At the ML-r²SCAN level, a (2 2 1)-oriented In$_4$NiBa surface (Cmcm, no. 63) shows a surface energy of 0.68 J/m².
According to ML-r²SCAN, Sr2TbNbO6 (I4/m) has an electronic permittivity of 4.26.
According to ML-r²SCAN, Ba6Mg3Zn (P21/m) has an estimated band gap of 0.00 eV.
According to ML-r²SCAN, the (010) surface of TaRe7N12 (Cm) has a surface energy of 2.41 J/m².
According to ML-r²SCAN, a crystalline Tl electrode on HfO$_2$ (remark: a learned potential made the glass; this method failed a lab check) has an effective work function of 3.92 eV.
According to ML-r²SCAN+rVV10, SnPd$_3$Te (Pmmn, no. 59) has an estimated band gap of 0.00 eV.
At the ML-r²SCAN level, AuPtCoY (Pmmm, no. 47) shows a formation energy of -0.61 eV per atom.
According to ML-r²SCAN, Fe$_6$Si$_5$Al (Immm, no. 71) has a bulk modulus of 260 GPa.